Values estimated by a neural network for materials that may not exist:

| Compound | Symmetry | Method | Result |
|---|---|---|---|
| In0.125Al0.875As/GaAs0.5625P0.4375 interface, coherently strained to (001)-oriented GaAs | - | ML-HSE06 + spin-orbit coupling | predicted first layer's gap 1.9 eV |
| Y3Sc2Sn4 | Pmma | ML-r2SCAN | interband ε2 (5 eV) 9 |
| AuGa6Rh5 | Cmmm, #65 | ML-r2SCAN | interband ε2 (3 eV) 12 |
| In7MgSn16Y8 | Fm-3m, #225 | ML-r2SCAN | unscreened plasma energy of free electrons 4.1 eV |